{"formula": "MnCo₃Te₄", "sg": "P-3, no. 147", "xc": "ML-r²SCAN", "magnitude of the spin polarisation of the Fermi-level density of states [%]": 37}
{"formula": "Ti₂Ni₃V", "sg": "P6₃/mmc, no. 194", "xc": "ML-r²SCAN", "magnitude of the spin polarisation of the Fermi-level density of states [%]": 19}